Estimates, from a fitted model

# ML-estimated band gap [eV]; ML-estimated shear modulus [GPa]
Rb1.5CsNa0.5BO3 (space group Pmmn) is 4.6 14.0
Sb1.9As0.1S3 is 1.7 15.6
Ca2SrSO6 is 6.0 40.5
BaCaTi2O6 (space group Pnma) is 3.4 92
BiV2YbS8 is 0.68 20.1
Mn4As2O9 is 3.7 37.3
ZnS0.9956N0.0044 is 3.6 32.7
Ca3Nb2FeO9 (space group C2/m) is 1.7 68
Cs2SnI0.85Cl5.15 is 3.2 5.6
FeCd3Se4Br is 1.6 14.7
Ge2Sb2O4Se is 2.0 25.6
ScYbO3 is 4.3 86
InCuSe1.62S0.38 is 1.0 22.5
Li2Ge2As3H6NO11 is 4.8 20.1
CrAgGeS4 is 1.4 26.0
Cd0.5In2.1Al0.15Ag0.25Te4 is 0.8 13.9
Sb2Se0.9S2.1 is 1.4 16.4
Cs3Bi0.55Sb1.45Br9 is 2.4 7.3
YZn2B5O11 is 6.2 86
Hg2Na2BaO4 is 2.7 20.6
CuGa0.41Al0.59O2 is 2.9 75
ZnSc2S1.38Se2.62 is 1.6 29.7
Sr3Ga0.6Al1.4P4 is 1.8 32.3
SrI2O8 (space group Pbca) is 3.5 22.6